Estimates, from a fitted model

# ML-estimated C44 [GPa]
Rb2LaAgBr6: 5.5
SnSF₁₀: 4.98
Cs₀.₀₃K₀.₉₇Cl: 6.0
CaCr₃Cd₂Sb₂P₃: 40.6
BaZn₂AsNO₈: 23.4
Cu₀.₉₄Au₀.₀₆: 74
Gd0.97Y0.03: 21.8
Nb2Cu2O7 (Fd-3m): 56
MnIrPt₂: 138
Rh0.12Ti0.88: 45.3
Gd₂Ti₂SiO₉: 65
Ti₀.₉₃Ta₀.₀₇ (P6/mmm): 50
Mg₀.₂Mn₀.₈ (Im-3m): 78
rubidium hexabromoplatinate: 8.4
CrCl₆: 4.89
InSbS₄: 19.0
Al₂Ba₃Ge₃O₁₂: 45.1
FeSc₂O₄: 77
Ta₃Ti₂: 30.7
Rh₀.₀₅Ir₀.₉₅ (Fm-3m): 250
AsF3: 7.3
NaCsAlF₅: 18.7
DyFe₂B₂C: 71
Ni₀.₇Pd₀.₃: 103